Surrogate-model predictions

Calculations on a complex of Ca at a Ga site and a K_i interstitial in wurtzite GaN with ML-HSE06 (remark: shallow levels aren't counted) yield a +1/0 level, VBM-referenced of 0.21 eV.

Calculations on Cl on O's site next to Mo on Zr's site in monoclinic ZrO2 with surrogate HSE06 yield a binding energy evaluated at the host's own trapped hole's level of -1 eV.

With surrogate HSE06, we obtain for a complex of Cd on the Hf sublattice and Fe substituting for Zr at nearest-neighbour separation in HfZrO4 (space group Pc) (an ordered alloy) (remark: shallow levels aren't counted) a distance of the 0/-1 level below the conduction band of 4.53 eV.

Calculations on a zirconium dopant on a hafnium site paired with a vanadium interstitial defect in ferroelectric orthorhombic HfO2 with ML-predicted HSE06 (remark: shallow levels aren't counted) yield a trap depth Ec − Et (+3/+2) of 3.47 eV.

With ML-HSE, we obtain for a pair made of Si replacing La and vanadium in an interstitial position in hexagonal La2O3 (remark: shallow levels aren't counted) a (+4/+3) transition level above the valence band of 2.86 eV.

Calculations on I in interstitial configuration carrying total charge +1 in AlN (wurtzite) with ML-HSE06 yield an activation energy for migration of 1.35 eV.

With surrogate HSE06, we obtain for a copper interstitial paired with an O_i interstitial in α-quartz SiO2 a binding energy (positive if they attract) (Cu_i(+1) + O_i(-2) → Cu_i–O_i(-1)) of 3.06 eV.

Calculations on a Mn_Cu substitution beside gallium on the copper site in cuprite Cu2O with surrogate HSE06 (remark: shallow levels aren't counted) yield a transition level above valence band (+3/+2) of 0.07 eV.

Calculations on Zn in place of one Mg atom paired with interstitial H in rock-salt MgO with ML-HSE06 yield a binding energy of the +1 complex of 0.42 eV.

Calculations on the nearest-neighbour configuration of the Li_i defect and an interstitial N atom in diamond cubic Si (space group Fd-3m) with estimated HSE06 (remark: shallow levels aren't counted) yield a transition level above valence band (+1/0) of 0.17 eV.

With surrogate HSE06, we obtain for the nearest-neighbour pair of Al substituting for W and the Cl_S substitutional defect in 2H-WS2 (space group P63/mmc) a fixed-charge binding energy for Al_W(-2) + Cl_S(+1) → Al_W–Cl_S(-1) of 1.63 eV.

With ML-estimated r2SCAN, we obtain for vacancy-assisted Ta on Ga sites (with V_Ga) with charge 0 in GaSb (zinc-blende) a diffusion barrier of 1.87 eV.

Calculations on C on O's site next to interstitial Co in zincite (ZnO) with ML-predicted HSE06 (remark: shallow levels aren't counted) yield a transition level above valence band (+3/+2) of 0.27 eV.

Calculations on the first-neighbour pair formed by the C-on-S substitution and an interstitial F atom in molybdenite (MoS2) (space group P63/mmc) with ML-estimated HSE06 yield a binding energy of the -2 complex of -0.03 eV.

With ML-estimated r2SCAN, we obtain for diffusing F interstitials in fcc Ir a migration energy of 1.37 eV.

With ML-estimated r2SCAN, we obtain for the +1 state of interstitial Au atoms in zinc-blende BAs a kinetic barrier to long-range diffusion of 1.24 eV.

With ML-HSE06, we obtain for vacancy-mediated selenium diffusion in ZnS (space group F-43m) (zinc-blende, on S's site, paired with a vacancy of S, charge 0) a diffusion barrier of 2.78 eV.

Calculations on Na on Ga's site next to Y on Ga's site in zinc-blende GaAs with ML-HSE06 (remark: shallow levels aren't counted) yield a distance of the -1/-2 level below the conduction band of 0.99 eV.

With estimated HSE06, we obtain for an I atom occupying a N site paired with Zn in place of one Si atom in β-Si3N4 (space group P63/m) (remark: shallow levels aren't counted) a ε(+2/+1) measured down from the conduction band edge of 5.42 eV.

Calculations on a complex of Al substituting for Ga and substitutional Sr on the Zn sublattice in InGaZnO4 (space group P2/m) (an ordered alloy) with estimated HSE06 (remark: shallow levels aren't counted) yield a (+2/+1) level measured from the valence band maximum of 0.02 eV.

With estimated HSE06, we obtain for an extra, interstitial H atom beside a Cl_i interstitial in zinc-blende AlAs a binding energy (positive if they attract) (between neutral defects) of 2.06 eV.

With ML-predicted r2SCAN, we obtain for interstitially diffusing Se, q = +6 in ZrSiO4 (space group I41/amd) (zircon-type) a rate-limiting migration barrier of 2.16 eV.

Calculations on a Co_i interstitial beside a Be_C substitution in C (space group Fd-3m) with estimated HSE06 (remark: shallow levels aren't counted) yield a ε(+1/0) referenced to the valence band edge of 0.73 eV.

Calculations on the +1 state of Hf atom at an interstitial site in Ge (diamond-cubic) with ML-estimated r2SCAN yield an activation energy for migration of 1.81 eV.